Approximate values from a learned model.

Crystal & Space group & Method & Interband imaginary permittivity ε″ at 1 eV \\
\hline
CaHfMgAl5Au17 & Pm & ML-r²SCAN & 52.6 \\